Estimated by a model fitted to DFT

rhombohedral Sr2NBr (10-14)/hexagonal LaSeF (10-10) interface
functional: ML-predicted r2SCAN+rVV10
work of separation: 0.7 J/m²

P-421c Pd4S(110) on Pm-3m NdZn(100)
functional: ML-predicted r2SCAN+rVV10
work of separation: 3.8 J/m²

P-3m1 SrMg2As2(10-11) on P4/nmm BaHCl(101)
functional: ML-predicted r2SCAN+rVV10
work of separation: 0.7 J/m²

Fm-3m K2Te(110) on R-3m KHoS2(10-14)
functional: ML-predicted r2SCAN+rVV10
work of separation: 0.4 J/m²

hexagonal YGa2 (10-11)/monoclinic As2S3 (010) interface
functional: ML-predicted r2SCAN+rVV10
remark: this method failed a lab check: work of separation
work of separation: 1.1 J/m²

cubic PtAl (110)/C40 NbGe2 (10-10) interface
functional: ML-predicted r2SCAN+rVV10
work of separation: 3.4 J/m²

P63/mmc Hf(0001) on R-3c Ti2O3(01-12)
functional: ML-predicted r2SCAN+rVV10
work of separation: 2.7 J/m²

cubic YZn (110)/monoclinic CuAl (11-2) interface
functional: ML-predicted r2SCAN+rVV10
work of separation: 2.8 J/m²

hexagonal AuSn (10-11)/bcc K (111) interface
functional: ML-predicted r2SCAN+rVV10
work of separation: 1.2 J/m²

Fm-3m BaF2(111) on P21/m PbTi3O7(101)
functional: ML-predicted r2SCAN+rVV10
work of separation: 0.5 J/m²

Pm-3m LaPb3(100) on P-3m1 CaMg2N2(10-11)
functional: ML-predicted r2SCAN+rVV10
remark: this method failed a lab check: work of separation
work of separation: 1 J/m²

orthorhombic Nb5B6 (010)/rock-salt NaI (110) interface
functional: ML-predicted r2SCAN+rVV10
remark: this method failed a lab check: work of separation
work of separation: 0.8 J/m²

cubic KZnF3 (110)/tetragonal AgIn5Se8 (001) interface
functional: ML-predicted r2SCAN+rVV10
work of separation: 0.3 J/m²

B2 TiTc (110)/cubic Nb3Pt (110) interface
functional: ML-predicted r2SCAN+rVV10
work of separation: 4.7 J/m²

I4/mcm Ta2B(001) on P4/nmm PrOBr(001)
functional: ML-predicted r2SCAN+rVV10
remark: this method failed a lab check: work of separation
work of separation: 0.8 J/m²

D022 NbGa3 (112)/hexagonal BaAg5 (11-21) interface
functional: ML-predicted r2SCAN+rVV10
work of separation: 2 J/m²